Output of a DFT surrogate for real and hypothetical materials

ML-r2SCAN+rVV10 predicts that LaInO2Br2 (space group P4mm) has a m_e* of 0.37 m₀. ML-r2SCAN with HSE06's shift predicts that amorphous Ge17Sn14Te69 (remark: a learned potential made the glass; this method failed a lab check) has an estimated optical band gap E_g from the Tauc plot of 0.34 eV. ML-r2SCAN+rVV10 with HSE06 band edges predicts that NaTaO3(001) with an Ag(111) overlayer has a Φ_Bn of 0.27 eV. ML-r2SCAN, with PBEsol+U's ε∞ predicts that Li2MnSnSe4 (space group Pc) has an ε(0) of 8.2. ML-r2SCAN meta-GGA predicts that the Al(F) alloy at 400 K has a grain-boundary segregation free energy ΔG_seg of -0.79 eV. ML-HSE06 hybrid DFT gives Cs3K3TiCO7 (space group P2_1/c) an ε_∞ of 2.68. ML-r2SCAN meta-GGA predicts that Mo5Sn2N4 (space group R-3m) has a formation energy from the elements of -0.29 eV atom⁻¹. ML-r2SCAN meta-GGA predicts that Tl9GaTi3O12 (space group Pm) has an ε(0) of 22.1. ML-r2SCAN meta-GGA predicts that Zr2PdCu3 (space group P6_3/mmc) has an electron-phonon resistivity at 300 K of 52 μΩ·cm. ML-r2SCAN meta-GGA predicts that Cu/Pt site exchange in CuPt15Se16 (space group Fmmm) (charge: 0) has an antisite pair formation energy (nearby sites) of 0.11 eV. ML-r2SCAN meta-GGA predicts that largely disordered BeTi on amorphous ZrO2 with 2 O/nm² between them (remark: a learned potential made the glass) has a work of adhesion W_ad for rigid separation of 4.52 J m⁻². ML-r2SCAN+rVV10 gives Ti0.6Sc0.27W0.13O2 glass (remark: a learned potential made the glass) a Young's modulus of 110 GPa.